GaRhNi6 (C2/m) by ML-DFT-r2SCAN -> mean sound speed 3.38 km/s
AlNi5N2 (Immm) by ML-DFT-r2SCAN -> mean sound speed 3.61 km/s
Ra2Ge (Fm-3m) by ML-DFT-r2SCAN -> mean sound speed 1.54 km/s
In2Al8La9Ba2P (C2/m) by ML-DFT-r2SCAN -> mean sound speed 2.54 km/s
Zn13K (Fm-3c) by ML-DFT-r2SCAN -> mean sound speed 3.29 km/s
Mo3TaB2C2 (Amm2) by ML-DFT-r2SCAN -> mean sound speed 5.07 km/s
Ti4Si8Ni3Ir6 (C2) by ML-DFT-r2SCAN -> mean sound speed 3.35 km/s
Ga2ScCuSm (I-4m2) by ML-DFT-r2SCAN -> mean sound speed 2.99 km/s